Estimated by a model fitted to DFT

At the ML-estimated r²SCAN+rVV10 level, orthorhombic Ni2Ge(100) on top of orthorhombic GeAsSe(001) (remark: this method failed a lab check: work of separation) shows a work of separation of 1.13 J/m².
At the ML-estimated r²SCAN+rVV10 level, P63/mmc Co(10-11) on I-42m Cu2CdGeTe4(110) (remark: this method failed a lab check: work of separation) shows a work of separation of 1.88 J/m².
At the ML-estimated r²SCAN+rVV10 level, tetragonal VNi3(001) on top of trigonal GaPO4(0001) (remark: this method failed a lab check: work of separation) shows a work of separation of 2.57 J/m².
According to ML-estimated r²SCAN+rVV10, hexagonal Be(0001) on top of tetragonal BaNb4O6(001) has a work of separation of 1.37 J/m².
According to ML-estimated r²SCAN+rVV10, C15 ZrW2(111) on top of tetragonal TiH2(101) has a work of separation of 4.39 J/m².
At the ML-estimated r²SCAN+rVV10 level, hexagonal WN(0001) on top of trigonal BaMg2Sb2(0001) (remark: this method failed a lab check: work of separation) shows a work of separation of 2.39 J/m².
At the ML-estimated r²SCAN+rVV10 level, tetragonal BaWO4(001) on top of cubic KMgF3(100) shows a work of separation of 0.92 J/m².
At the ML-estimated r²SCAN+rVV10 level, KTaO3(110) with an Ir(001) overlayer (remark: this method failed a lab check: a work of adhesion's change between two substrates) shows a work of separation of 1.35 J/m².
At the ML-estimated r²SCAN+rVV10 level, hcp Lu(10-10) on top of cementite-type Cr3C(010) shows a work of separation of 4.22 J/m².
According to ML-estimated r²SCAN+rVV10, ScPO4(100) with an Ag(111) overlayer (remark: this method failed a lab check: a work of adhesion's change between two substrates) has a work of separation of 0.56 J/m².
At the ML-estimated r²SCAN+rVV10 level, cubic Li2S(110) on top of monoclinic Ga2O3(100) shows a work of separation of 0.8 J/m².
At the ML-estimated r²SCAN+rVV10 level, tetragonal CoPt(101) on top of wurtz-stannite Cu2ZnSiS4(010) (remark: this method failed a lab check: work of separation) shows a work of separation of 1.13 J/m².